ML estimates for known or invented materials (not first-principles results).

| compound | method | remark | material density [g/cm³] |
|---|---|---|---|
| a-Si0.69Y0.13Al0.09Zr0.09OxNy (N/(N+O) = 0.38) | ML-r2SCAN+rVV10 | a learned potential made the glass | 3.39 |